Surrogate-model predictions for possibly hypothetical materials (not first-principles results)

ML-r²SCAN on a learned potential's paths run on BeAl2O4 in Fd-3m, Be migration by the interstitial mechanism, charge: 2, path: the easiest finished: activation energy for migration = 0.78 eV
ML-HSE06 on a learned potential's paths run on cubic Zn₂Ta₂O₇ in Fd-3m, Znᵢ diffusion, ion charge: 2, path: the easiest finished: activation energy for migration = 1.05 eV